The numbers that follow are not calculations or measurements: all are machine-learned estimates of what the specified method would give. Some random noise has been added.

The segregation energy obtained with ML-r2SCAN meta-GGA for an interstitial Mn atom at an interface site in the Ta2B/Si(111) stack (remark: an idealized interface) is -2.9 eV.
According to ML-r2SCAN meta-GGA, the interface segregation energy (lowest-energy interface site minus semiconductor bulk site) for the TaNi2/Si(111) interface with interstitial Pt (remark: an idealized interface) equals -2.1 eV.
Property: segregation energy (minimum dopant energy over interface sites minus its energy within the semiconductor); system: interstitial F sitting between the Pd (fcc) film and the Ge(001) surface (remark: an idealized interface); ML-r2SCAN meta-GGA value: about -1.12 eV.
Here the minimum segregation energy (interface minus semiconductor interior, at the most favourable site) for amorphous Y2O3 on Si(001) with the O interstitial at the interface (remark: an idealized interface; a learned potential made the glass) is given by ML-r2SCAN meta-GGA as -0.9 eV.
ML-r2SCAN meta-GGA predicts the bulk-to-interface transfer energy (dopant energy at the best interface site minus that in the semiconductor) for an interstitial Ag atom at the boundary between Si(111) and a film of NbGe2 (remark: an idealized interface) to be -2.5 eV.
Note on the Zn/Si(110) interface with a substitutional Al atom (remark: an idealized interface): segregation energy (minimum dopant energy over interface sites minus its energy within the semiconductor) with ML-r2SCAN meta-GGA is -1.2 eV.
The predicted interface segregation energy (referenced to the dopant inside the semiconductor, negative if the best interface site attracts it) for Mn at an interstitial site at the interface of TiNi2Ga (relaxed from COD 1522461) on Si(111) (remark: an idealized interface), using ML-r2SCAN meta-GGA, is -1.35 eV.
Within the ML-r2SCAN meta-GGA approximation, the solute segregation energy (energy with the dopant at its preferred interface site less that with it in the semiconductor) for Si on a host lattice site at the boundary between Ge(001) and a film of LaSi2 (ThSi2 type) (remark: an idealized interface) takes the value 0.7 eV.
ML-r2SCAN meta-GGA puts the bulk-to-interface transfer energy (dopant energy at the best interface site minus that in the semiconductor) for the Li/Si(001) interface with a single Ta interstitial (remark: an idealized interface) at -0.7 eV.
In the case of substitutional C at the boundary between SiGe(110) and a film of Cr3Si (remark: an idealized interface), the minimum segregation energy (interface minus semiconductor interior, at the most favourable site) from ML-r2SCAN meta-GGA is -1.05 eV.
The ML-r2SCAN meta-GGA bulk-to-interface segregation energy for B at a site normally held by Si located at the Si(110)/Be boundary (remark: an idealized interface) is about -0.69 eV.
